Calculated results with some random noise added

Formula, Symmetry, Case, Functional, Remark, Result
polar orthorhombic HfO2, -, one Zr atom in place of a host Hf atom in the first coordination shell of the V_Hf defect, approximate HSE06, the host may rearrange around Zr_Hf–v_Hf(-1); Zr_Hf–v_Hf can rearrange into a lower defect; the host may rearrange around v_Hf(-1); v_Hf can rearrange into a lower defect, defect-pair binding energy for Zr_Hf(0) + v_Hf(-1) → Zr_Hf–v_Hf(-1) 0.38 eV
α-Al2O3, -, Mg_Al-V_Al complex, approximate HSE06, Mg_Al–v_Al(-4) may not be converged; Mg_Al–v_Al can rearrange into a lower defect; v_Al can rearrange into a lower defect, "energy lowering upon pairing, Mg_Al(-1) + v_Al(-3) → Mg_Al–v_Al(-4) -0.79 eV"
diamond cubic Si, Fd-3m, Sn on Si's site next to interstitial Na, approximate HSE06, -, "binding energy, neutral complex from neutral partners 0.6 eV"
HfZrO4, Pc, "La on Hf's site next to Sc on Hf's site, an ordered alloy", approximate HSE06, the host may rearrange around La_Hf–Sc_Hf(+2); the host may rearrange around La_Hf(+1); the host may rearrange around Sc_Hf(+1), fixed-charge binding energy for La_Hf(+1) + Sc_Hf(+1) → La_Hf–Sc_Hf(+2) 1.28 eV
α-quartz SiO2, -, first-neighbour pair formed by C at a site normally held by Si and the F_i defect, approximate HSE06, C_Si–F_i can rearrange into a lower defect; F_i can rearrange into a lower defect, binding energy (positive if they attract) (C_Si(0) + F_i(-1) + e⁻ → C_Si–F_i(-2)) -0.88 eV
monoclinic ZrO2, -, C_O-Ga_Zr pair, approximate HSE06, the host may rearrange around C_O–Ga_Zr(+5); C_O–Ga_Zr(+5) may not be converged; C_O(+6) may not be converged, fixed-charge binding energy (q = +5) 2.33 eV
zinc-blende GaAs, F-43m, one Mg atom in place of a host Ga atom and a vacancy left by a missing Ga atom side by side, approximate HSE06, Mg_Ga–v_Ga(0) can rearrange into a lower defect; the host may rearrange around Mg_Ga–v_Ga(0); Mg_Ga–v_Ga can rearrange into a lower defect; v_Ga can rearrange into a lower defect, neutral binding energy 1.43 eV
zinc-blende ZnSe, F-43m, Li_Zn-H_i pair, approximate HSE06, -, complex binding energy for total charge -2 -0.44 eV